Neural-network predictions for materials that may not exist (not calculations).

With ML-r²SCAN, we obtain for Y4Ni3Al in Pmm2 an ε_2 at 633 nm of 17.9.
Calculations on Sc5In2Sb2 in Cmce with ML-r2SCAN+rVV10 yield a Drude plasma energy (maximum over directions) of 1.54 eV.